Machine-learning estimates, not calculations

- monoclinic Pt3Si(11-1)/tetragonal SeO2(100) interface: ML-r2SCAN+rVV10 (remark: this method failed a lab check: work of separation) interfacial work of separation 0.7 J/m^2
- hexagonal C(0001)/orthorhombic MoGe2(101) interface: ML-r2SCAN+rVV10 interfacial work of separation 0.6 J/m^2
- orthorhombic YGe(010)/orthorhombic SrHfO3(010) interface: ML-r2SCAN+rVV10 (remark: this method failed a lab check: work of separation) interfacial work of separation 2.4 J/m^2
- CuZn(110) on VN(110) (rock salt structure): ML-r2SCAN+rVV10 (remark: this method has passed no lab check, and failed one on pairs that react) interfacial work of separation 2.7 J/m^2
- orthorhombic Cu2SnTe3(101)/hexagonal PdTe(0001) interface: ML-r2SCAN+rVV10 interfacial work of separation 1.5 J/m^2
- cubic TiC(100)/tetragonal Ba2SnO4(001) interface: ML-r2SCAN+rVV10 (remark: this method failed a lab check: work of separation) interfacial work of separation 0.9 J/m^2
- cubic TaC(100)/tetragonal YSi2(001) interface: ML-r2SCAN+rVV10 interfacial work of separation 1.4 J/m^2
- cubic RuAl(100)/cubic Mg3P2(100) interface: ML-r2SCAN+rVV10 (remark: this method failed a lab check: work of separation) interfacial work of separation 3.5 J/m^2
- rhombohedral Sr2NI(10-11)/trigonal HfS2(0001) interface: ML-r2SCAN+rVV10 interfacial work of separation 0.3 J/m^2
- R-3c IrF3(01-12) on F-43m LiZnN(110): ML-r2SCAN+rVV10 interfacial work of separation 1.9 J/m^2
- Pm-3n Mo3Si(100) on Fm-3m Cs2TeCl6(100): ML-r2SCAN+rVV10 (remark: this method failed a lab check: work of separation) interfacial work of separation 0.5 J/m^2
- orthorhombic Y3Ge5(011)/cubic CuAu3(100) interface: ML-r2SCAN+rVV10 interfacial work of separation 2.4 J/m^2
- R-3m B13C2(01-12) on Pnnm NiSb2(010): ML-r2SCAN+rVV10 interfacial work of separation 2.4 J/m^2
- hexagonal Ti(10-10)/hexagonal Co(10-11) interface: ML-r2SCAN+rVV10 interfacial work of separation 5.3 J/m^2
- trigonal ZrTe2(0001)/orthorhombic Cu2CdSiS4(110) interface: ML-r2SCAN+rVV10 (remark: this method failed a lab check: work of separation) interfacial work of separation 0.2 J/m^2
- cubic TbMg(100)/orthorhombic CaH2(011) interface: ML-r2SCAN+rVV10 (remark: this method failed a lab check: work of separation) interfacial work of separation 1.6 J/m^2
- cubic Li(110)/cubic SrMg(100) interface: ML-r2SCAN+rVV10 interfacial work of separation 1.1 J/m^2
- orthorhombic Ni2Si(001)/rhombohedral Ga2O3(01-12) interface: ML-r2SCAN+rVV10 (remark: this method failed a lab check: work of separation) interfacial work of separation 1.9 J/m^2
- Ba(110) on Si-ended Mo5Si3(110) (W5Si3 structure): ML-r2SCAN+rVV10 (remark: this method has passed no lab check, and failed one on pairs that react) interfacial work of separation 1.9 J/m^2
- cubic LaNi2(110)/monoclinic ScTaO4(010) interface: ML-r2SCAN+rVV10 (remark: this method failed a lab check: work of separation) interfacial work of separation 1.3 J/m^2
- P4/mmm MnPd(110) on P63/mmc Ta4AlC3(0001): ML-r2SCAN+rVV10 interfacial work of separation 4.1 J/m^2
- monoclinic Pt6Si5(001)/cubic Pb(100) interface: ML-r2SCAN+rVV10 interfacial work of separation 1.8 J/m^2
- cubic Co2MnAl(100)/cubic TlCl(110) interface: ML-r2SCAN+rVV10 (remark: this method failed a lab check: work of separation) interfacial work of separation 1 J/m^2
- P42/n Zr3Si(110) on R-3c LaCuO3(10-14): ML-r2SCAN+rVV10 interfacial work of separation 6.7 J/m^2